Properties predicted by machine learning for possibly hypothetical materials (not simulated directly)

InGeN3 (P-31m) / ML-r2SCAN+rVV10 and r2SCAN / maximum IR mode intensity: 1926 km/mol